Estimated by a model fitted to DFT

At the estimated r2SCAN level, the interstitial Mn atom carrying total charge +1 in Cu2O (space group Pn-3m) (cuprite) shows a migration enthalpy of 0.54 eV.